According to ML-r2SCAN, tetragonal Ga3IrPd2 (P4/mmm) has a highest plasma frequency ωp in any direction of 6.4 eV.